Machine-learning estimates, not calculations

TaO2(101) grown on SiO2(101) [I-42d]; ML-predicted r2SCAN+rVV10 (remark: this method failed a lab check: work of separation); work of separation per unit area: 2.7 J/m^2
PdAs2(110) grown on Au(100); ML-predicted r2SCAN+rVV10; work of separation per unit area: 1.81 J/m^2
Cr(111) grown on KHoS2(10-11); ML-predicted r2SCAN+rVV10 (remark: this method failed a lab check: work of separation); work of separation per unit area: 1.33 J/m^2
Hf2Si(001) grown on NdOCl(001); ML-predicted r2SCAN+rVV10 (remark: this method failed a lab check: work of separation); work of separation per unit area: 0.95 J/m^2
Ir4Si5(001) grown on hexagonal NbN(10-10); ML-predicted r2SCAN+rVV10; work of separation per unit area: 2.66 J/m^2
Ra(110) grown on ZnF2(100); ML-predicted r2SCAN+rVV10 (remark: this method failed a lab check: work of separation); work of separation per unit area: 1.57 J/m^2
YOF(01-12) grown on GaSe(0001) [P63/mmc]; ML-predicted r2SCAN+rVV10; work of separation per unit area: 0.42 J/m^2
P63/mmc Ru(10-11) on C2/m Sr2Ru3O10(100); ML-predicted r2SCAN+rVV10; work of separation per unit area: 2.36 J/m^2
SiSe2(010) grown on LuNiSb(110); ML-predicted r2SCAN+rVV10; work of separation per unit area: 0.75 J/m^2
Si2N2O(010) grown on hexagonal BN(0001); ML-predicted r2SCAN+rVV10; work of separation per unit area: 0.37 J/m^2
Pt(001)/CoSi(001) stack; ML-predicted r2SCAN+rVV10 (remark: this method has passed no lab check, and failed one on pairs that react); interface separation energy: 4.18 J/m^2
P6/mmm ThIr5(11-21) on P63/mmc Mo2GaC(0001); ML-predicted r2SCAN+rVV10; work of separation per unit area: 5.39 J/m^2
YbIn(110) grown on TbMg(111); ML-predicted r2SCAN+rVV10; work of separation per unit area: 1.99 J/m^2
Be(0001) grown on TiH2(112); ML-predicted r2SCAN+rVV10; work of separation per unit area: 2.46 J/m^2
NbIr(101) grown on CdTe(100); ML-predicted r2SCAN+rVV10 (remark: this method failed a lab check: work of separation); work of separation per unit area: 1.58 J/m^2
LaS(100) grown on CdTe(100); ML-predicted r2SCAN+rVV10 (remark: this method failed a lab check: work of separation); work of separation per unit area: 0.88 J/m^2